A fitted model's guesses for real and hypothetical materials (not calculations).

Calculations on a-Si-B-O-N (cation ratio Si:B = 65:35, N/(N+O) = 0.12) with ML-r2SCAN (remark: a learned potential made the glass) yield a static dielectric constant ε0 of 4.0.
Calculations on a-NbHfTaOx (Nb:Hf:Ta = 60:34:6) with ML-r2SCAN (remark: a learned potential made the glass) yield a static dielectric constant ε0 of 20.
With ML-r2SCAN, we obtain for a-SnZnMgOx (Sn:Zn:Mg = 68:18:14) (remark: a learned potential made the glass) a static dielectric constant ε0 of 14.
Calculations on amorphous Hf39Al35P22Y4 oxide with ML-r2SCAN (remark: a learned potential made the glass) yield a static dielectric constant ε0 of 11.
With ML-r2SCAN, we obtain for a-Hf-La-Pb-O-N (cation ratio Hf:La:Pb = 70:20:10, N/(N+O) = 0.5) (remark: a learned potential made the glass) a static dielectric constant ε0 of 25.
With ML-r2SCAN, we obtain for a-BLaPCaOx (B:La:P:Ca = 35:26:20:19) (remark: a learned potential made the glass) a static dielectric constant ε0 of 11.
Calculations on amorphous Ge46As7Se47 with ML-r2SCAN (remark: a learned potential made the glass) yield a static dielectric constant ε0 of 19.
Calculations on amorphous La88Mg12 oxide with ML-r2SCAN (remark: a learned potential made the glass) yield a static dielectric constant ε0 of 26.
Calculations on a-GeGaOx (Ge:Ga = 60:40) with ML-r2SCAN (remark: a learned potential made the glass) yield a static dielectric constant ε0 of 8.
Calculations on a-Si-Ga-Y-O-N (cation ratio Si:Ga:Y = 76:17:7, N/(N+O) = 0.27) with ML-r2SCAN (remark: a learned potential made the glass) yield a static dielectric constant ε0 of 6.9.
With ML-r2SCAN, we obtain for a-Ge–Si–Se (5 at.% Ge, 28 at.% Si and 67 at.% Se) (remark: a learned potential made the glass) a static dielectric constant ε0 of 6.1.
With ML-r2SCAN, we obtain for amorphous Y77Ni23 oxynitride with 53% N (remark: a learned potential made the glass) a static dielectric constant ε0 of 21.
Calculations on amorphous Si94N6 at 2.264 g/cm³ with ML-r2SCAN (remark: a learned potential made the glass) yield a static dielectric constant ε0 of 16.
With ML-r2SCAN, we obtain for a-TeYOx (Te:Y = 81:19) (remark: a learned potential made the glass) a static dielectric constant ε0 of 19.
With ML-r2SCAN, we obtain for a-HfZrAlMgOx (Hf:Zr:Al:Mg = 47:33:10:10) (remark: a learned potential made the glass) a static dielectric constant ε0 of 19.
With ML-r2SCAN, we obtain for a-Al-Hf-Ti-O-N (cation ratio Al:Hf:Ti = 48:32:20, N/(N+O) = 0.37) (remark: a learned potential made the glass) a static dielectric constant ε0 of 18.
Calculations on a-Hf-Mg-O-N (cation ratio Hf:Mg = 62:38, N/(N+O) = 0.3) with ML-r2SCAN (remark: a learned potential made the glass) yield a static dielectric constant ε0 of 19.
Calculations on a-Si-Al-B-O-N (cation ratio Si:Al:B = 77:17:6, N/(N+O) = 0.47) with ML-r2SCAN (remark: a learned potential made the glass) yield a static dielectric constant ε0 of 6.5.
Calculations on a-Ge–Te–S (25 at.% Ge, 28 at.% Te and 47 at.% S) with ML-r2SCAN (remark: a learned potential made the glass) yield a static dielectric constant ε0 of 10.
Calculations on a-HfTaOx (Hf:Ta = 85:15) with ML-r2SCAN (remark: a learned potential made the glass) yield a static dielectric constant ε0 of 19.
Calculations on a-SnSrOx (Sn:Sr = 50:50) with ML-r2SCAN (remark: a learned potential made the glass) yield a static dielectric constant ε0 of 13.
With ML-r2SCAN, we obtain for amorphous niobium tantalum oxide (Ta/(Nb+Ta) = 0.48) (remark: a learned potential made the glass) a static dielectric constant ε0 of 22.
Calculations on amorphous Y75Nb12Sc9Al4 oxide with ML-r2SCAN (remark: a learned potential made the glass) yield a static dielectric constant ε0 of 20.
With ML-r2SCAN, we obtain for a-YZrOx (Y:Zr = 65:35) (remark: a learned potential made the glass) a static dielectric constant ε0 of 20.
Calculations on a-HfTaZrTiOx (Hf:Ta:Zr:Ti = 32:30:20:18) with ML-r2SCAN (remark: a learned potential made the glass) yield a static dielectric constant ε0 of 21.
Calculations on amorphous Si74Zr26 oxynitride with 6% N with ML-r2SCAN (remark: a learned potential made the glass) yield a static dielectric constant ε0 of 6.7.
With ML-r2SCAN, we obtain for amorphous Mo53Ir47 oxide (remark: a learned potential made the glass) a static dielectric constant ε0 of 15.
With ML-r2SCAN, we obtain for a-Ge-Si-O-N (cation ratio Ge:Si = 53:47, N/(N+O) = 0.06) (remark: a learned potential made the glass) a static dielectric constant ε0 of 5.1.
With ML-r2SCAN, we obtain for amorphous Ti92Ni8 oxynitride with 63% N (remark: a learned potential made the glass) a static dielectric constant ε0 of 35.
Calculations on a-Hf–Si (13 at.% Hf and 87 at.% Si) with ML-r2SCAN (remark: a learned potential made the glass) yield a static dielectric constant ε0 of 16.
With ML-r2SCAN, we obtain for a-Ge–Si–Sb (26 at.% Ge, 37 at.% Si and 37 at.% Sb) (remark: a learned potential made the glass) a static dielectric constant ε0 of 22.
Calculations on amorphous Sb33Sn28Zn21Nb18 oxide with ML-r2SCAN (remark: a learned potential made the glass) yield a static dielectric constant ε0 of 16.